Within ML-r2SCAN+rVV10 shifted to the HSE06 gap, CaVH2BrF4 (space group Cm) is found to have a direct-transition absorption onset at α = 10 × 10⁴ cm⁻¹ of 5.07 eV.
LaZn10Ga7Cu7 (space group P-1) was studied in ML-r2SCAN, where its Im ε$_{inter}$ at ħω = 2 eV equals 30.1.
Within ML-HSE06, triclinic NiCO$_3$·5H$_2$O (space group P1) is found to have a predicted smallest direct band-gap energy E$_g$,dir of 5.90 eV.
tetragonal Mo$_8$Nb$_7$TiZr$_8$ (space group I$\bar{4}$) was studied in ML-r2SCAN, where its resistivity–mean free path product (ρλ) equals 12.2 ×10⁻¹⁶ Ω m².
orthorhombic Au$_5$PtSc$_6$ (space group Immm) was studied in ML-r2SCAN, where its ρλ product along the least favorable axis equals 13.2 ×10⁻¹⁶ Ω m².
Within ML-r2SCAN, orthorhombic W$_4$Ir$_6$Mo$_3$Co$_{18}$C (space group Pmm2) is found to have an imaginary part of the dielectric constant at a wavelength of 633 nm of 36.9.
Within ML-r2SCAN, orthorhombic Fe$_3$PdLa$_2$ (space group Fmmm) is found to have a shear-wave speed c$_s$ of 1.76 km/s.
LaNi2Au10 (space group Fmmm) was studied in ML-r2SCAN, where its binding energy per atom relative to free atoms (SOC included) equals 3.98 eV per atom.
trigonal ordered Mg$_{0.5}$Cd$_{0.5}$Se (space group P3m1) was studied in ML-r2SCAN, where its constant-volume specific heat capacity at 298 K equals 0.321 kJ/(kg K).
tetragonal Ga$_2$Au$_2$Sr (space group P4/nmm) was studied in ML-r2SCAN, where its Poisson ratio (ν) equals 0.360.
Within ML-r2SCAN, triclinic Zn$_6$MnO$_{16}$P$_3$ (space group P$\bar{1}$) is found to have an energy offset between the first and second valence bands of 0.105 eV.
Within ML-r2SCAN0, tetragonal SiMoO$_4$ (space group I4$_1$md) is found to have a magnetic energy difference ΔE = E$_{other}$ − E$_{FM}$ (lowest-energy other order) of 8 meV per magnetic atom.
Within ML-r2SCAN, Ba4Os3O10 (space group I4/mmm) is found to have a spin-wave bandwidth of 525 meV.
cubic BaSe (space group F$\bar{4}$3m) was studied in ML-DD-r2SCANH with spin-orbit coupling, where its DD-r²SCANH E$_g$(min. direct) − E$_g$(fundamental) equals 0.050 eV.
Within ML-HSE06, Ba2GaTaO6 (space group I4/m) is found to have an index of refraction (n) of 2.06.
Within ML-r2SCAN, Al2Pt4Ga3Si (space group P-4m2) is found to have an unscreened free-electron (Drude) plasma energy of 4.92 eV.
Within ML-r2SCAN, cubic Pt$_3$PdNi$_4$Cu$_2$Zn$_2$ (space group Fm$\bar{3}$m) is found to have a modulus of elasticity of 183 GPa.
Within ML-r2SCAN, tetragonal In$_8$PdY$_2$ (space group P4/mmm) is found to have a ρ$_{calc}$ of 7.62 g/cm3.
orthorhombic MgAu$_2$Al$_2$ (space group Immm) was studied in ML-r2SCAN, where its spectral reflectance R(λ) at 633 nm equals 61.3 %.
Within ML-r2SCAN+rVV10, N16H11OBr (space group P1) is found to have an electron effective mass m$_n$* (density of states) of 8.7 mₑ.
Ca(111) on YSi(111) (CrB structure) was studied in ML-r2SCAN+rVV10, where its vertical distance across the interface equals 2.41 angstrom.
monoclinic CoCaScO$_4$ (space group P2$_1$/m) was studied in ML-HSE06, where its optical reflectivity at photon energies below E$_g$ equals 0.131.
orthorhombic HfGa$_3$SbRh (space group C222$_1$) was studied in ML-r2SCAN, where its Im ε$_{inter}$ at ħω = 1.25 eV equals 29.2.
monoclinic LaLi$_5$S$_4$ (space group P2/m) was studied in ML-r2SCANh, where its V/N equals 18.3 Å³/atom.
La2AuSe (space group I41md) was studied in ML-r2SCAN+rVV10, where its atomization energy per atom equals 5.26 eV per atom.
orthorhombic Ca$_3$C$_2$Zn$_9$ (space group Immm) was studied in ML-r2SCAN, where its color coordinate L* equals 80.3.
Within ML-r2SCAN, Cu5PtAu4 (space group Pmmm) is found to have a Q$_{LSP}$ (−ε′/ε″) at 633 nm of 0.83.
Within ML-r2SCAN, BaHPO4 (space group P1) is found to have a predicted derivative of the band gap with respect to ln V of -5.24 eV.
Within ML-r2SCAN+U, monoclinic Co$_2$BaGeO$_6$ (space group P2$_1$) is found to have a widest gap in the phonon density of states of 62 cm⁻¹.
Within ML-r2SCAN+rVV10 with HSE06 band edges, a Pm$\bar{3}$m NbIr$_3$(100) contact on I$\bar{4}$2d SiO$_2$(101) (remark: this method failed a lab check) is found to have a Schottky barrier Φ$_p$ of 4.49 eV.
triclinic C$_{10}$H$_8$MnN$_{14}$ (space group P$\bar{1}$) was studied in ML-r2SCAN, where its paramagnetic Curie–Weiss temperature equals -94 K.
Within ML-r2SCAN+rVV10 and r2SCAN, orthorhombic SnZnAsP (space group I2$_1$2$_1$2$_1$) is found to have a maximum longitudinal piezoelectric voltage coefficient of 4 mV m/N.